# Learned estimates of DFT results for possibly hypothetical materials

When crystalline V3Ta on top of HfSiO4, interfacial oxygen 4.5 nm⁻² is calculated with ML-r²SCAN (remark: a learned potential made the glass), the unrelaxed work of separation is 1.93 J/m².
We ran ML-r²SCAN on Ta3Cd on amorphous ZrO2 (remark: a learned potential made the glass) and found that its unrelaxed work of separation is 1.80 J/m².
We ran ML-r²SCAN on Mg3Cd on amorphous SiO2 (remark: a learned potential made the glass) and found that its unrelaxed work of separation is 1.01 J/m².
When largely disordered Sc3Ni on top of Al2O3, interfacial oxygen 2 nm⁻² is calculated with ML-r²SCAN (remark: a learned potential made the glass), the unrelaxed work of separation is 4.15 J/m².
When Bi3Co on top of HfO2, interfacial oxygen 7 nm⁻² is calculated with ML-r²SCAN (remark: a learned potential made the glass), the unrelaxed work of separation is 2.17 J/m².
When Ba3Rh on amorphous SiO2 is calculated with ML-r²SCAN (remark: a learned potential made the glass), the unrelaxed work of separation is 2.38 J/m².
When largely disordered Pt3Zr on amorphous HfSiO4 is calculated with ML-r²SCAN (remark: a learned potential made the glass), the unrelaxed work of separation is 2.19 J/m².
When Ni3Be on top of SiO2 is calculated with ML-r²SCAN (remark: a learned potential made the glass), the unrelaxed work of separation is 1.03 J/m².
When largely disordered Lu3Nb on top of Al2O3, interfacial oxygen 2 nm⁻² is calculated with ML-r²SCAN (remark: a learned potential made the glass), the unrelaxed work of separation is 4.45 J/m².
When CuPt on top of SiO2 is calculated with ML-r²SCAN (remark: a learned potential made the glass), the unrelaxed work of separation is 0.53 J/m².
We ran ML-r²SCAN on Al3Rh on top of ZrO2 (remark: a learned potential made the glass) and found that its unrelaxed work of separation is 2.08 J/m².
We ran ML-r²SCAN on crystalline Hf3ZrC4 on amorphous Al2O3 with 4.5 O/nm² between them (remark: a learned potential made the glass) and found that its unrelaxed work of separation is 2.74 J/m².
We ran ML-r²SCAN on Pt3Si on top of SiO2 (remark: a learned potential made the glass) and found that its unrelaxed work of separation is 0.35 J/m².
We ran ML-r²SCAN on crystalline Be on top of ZrO2 (remark: a learned potential made the glass) and found that its unrelaxed work of separation is 2.25 J/m².
We ran ML-r²SCAN on Hf3Ba on top of Al2O3 (remark: a learned potential made the glass) and found that its unrelaxed work of separation is 2.21 J/m².
When V3Sc on top of HfO2 is calculated with ML-r²SCAN (remark: a learned potential made the glass), the unrelaxed work of separation is 3.93 J/m².
We ran ML-r²SCAN on crystalline CdNb on top of HfO2 (remark: a learned potential made the glass) and found that its unrelaxed work of separation is 1.95 J/m².
We ran ML-r²SCAN on crystalline Ru3Ti on amorphous Al2O3 with 2 O/nm² between them (remark: a learned potential made the glass) and found that its unrelaxed work of separation is 2.53 J/m².
When Au3La on top of HfO2 is calculated with ML-r²SCAN (remark: a learned potential made the glass), the unrelaxed work of separation is 2.15 J/m².
When Sb3Ca on top of Al2O3 is calculated with ML-r²SCAN (remark: a learned potential made the glass), the unrelaxed work of separation is 1.20 J/m².
When MnAu on top of ZrO2 is calculated with ML-r²SCAN (remark: a learned potential made the glass), the unrelaxed work of separation is 0.96 J/m².
We ran ML-r²SCAN on Ru3Pt on top of Al2O3, interfacial oxygen 4.5 nm⁻² (remark: a learned potential made the glass) and found that its unrelaxed work of separation is 1.67 J/m².
When Zr3Sn on amorphous ZrO2 is calculated with ML-r²SCAN (remark: a learned potential made the glass), the unrelaxed work of separation is 3.20 J/m².
When OsAg on top of HfO2 is calculated with ML-r²SCAN (remark: a learned potential made the glass), the unrelaxed work of separation is 0.70 J/m².
When crystalline Ag3Zn on top of Al2O3, interfacial oxygen 4.5 nm⁻² is calculated with ML-r²SCAN (remark: a learned potential made the glass), the unrelaxed work of separation is 2.77 J/m².
We ran ML-r²SCAN on La3Mo on top of SiO2 (remark: a learned potential made the glass) and found that its unrelaxed work of separation is 2.59 J/m².
When largely disordered AlCa on top of HfO2, interfacial oxygen 4.5 nm⁻² is calculated with ML-r²SCAN (remark: a learned potential made the glass), the unrelaxed work of separation is 3.03 J/m².
When PdW on amorphous Al2O3 with 2 O/nm² between them is calculated with ML-r²SCAN (remark: a learned potential made the glass), the unrelaxed work of separation is 1.88 J/m².
We ran ML-r²SCAN on crystalline W3Zr on top of HfO2 (remark: a learned potential made the glass) and found that its unrelaxed work of separation is 3.49 J/m².
When crystalline MoZrC2 on amorphous HfO2 with 7 O/nm² between them is calculated with ML-r²SCAN (remark: a learned potential made the glass), the unrelaxed work of separation is 2.81 J/m².
When TaBa on amorphous HfO2 is calculated with ML-r²SCAN (remark: a learned potential made the glass), the unrelaxed work of separation is 2.30 J/m².
When crystalline HfPbAl2 on amorphous HfSiO4 with 7 O/nm² between them is calculated with ML-r²SCAN (remark: a learned potential made the glass), the unrelaxed work of separation is 2.13 J/m².